PaAl12Ni10 (space group C2/c) was studied in ML-r²SCAN, where its optical absorption per unit volume of a small spherical particle in water between 400 and 700 nm equals 15.2 μm²/μm³.
NiMnSc₆ (space group R3m) was studied in ML-r²SCAN, where its optical absorption per unit volume of a small spherical particle in water between 400 and 700 nm equals 18.3 μm²/μm³.
Ba2GaZnO6 (space group Fm-3m) was studied in ML-r2SCAN+U, where its optical absorption per unit volume of a small spherical particle in water between 400 and 700 nm equals 9.2 μm²/μm³.
Pt₃AuAs (space group I4mm) was studied in ML-r²SCAN, where its optical absorption per unit volume of a small spherical particle in water between 400 and 700 nm equals 15.5 μm²/μm³.
Within ML-r²SCAN, AuZn₃Ag₄Sc₂ (space group P4̄m2) is found to have an optical absorption per unit volume of a small spherical particle in water between 400 and 700 nm of 24.5 μm²/μm³.
Rh₄Mn₂Ta₃La₃ (space group P4/mmm) was studied in ML-r²SCAN, where its optical absorption per unit volume of a small spherical particle in water between 400 and 700 nm equals 13.1 μm²/μm³.
Within ML-r²SCAN, Ag3SbTe (space group Pmc21) is found to have an optical absorption per unit volume of a small spherical particle in water between 400 and 700 nm of 12.8 μm²/μm³.
Within ML-r²SCAN, Ni₇Cu₃Ga₅Ca₃ (space group C2/m) is found to have an optical absorption per unit volume of a small spherical particle in water between 400 and 700 nm of 22.5 μm²/μm³.
Within ML-r²SCAN, ZrV4Re5 (space group P4/mmm) is found to have an optical absorption per unit volume of a small spherical particle in water between 400 and 700 nm of 8.09 μm²/μm³.
Within ML-r²SCAN, SnZnAu₄ (space group F4̄3m) is found to have an optical absorption per unit volume of a small spherical particle in water between 400 and 700 nm of 15.1 μm²/μm³.
Within ML-r²SCAN, Li4Sn2Te4N (space group P312) is found to have an optical absorption per unit volume of a small spherical particle in water between 400 and 700 nm of 10.1 μm²/μm³.
Fe₂Zr₂GeSi (space group P6̄) was studied in ML-r²SCAN, where its optical absorption per unit volume of a small spherical particle in water between 400 and 700 nm equals 14.1 μm²/μm³.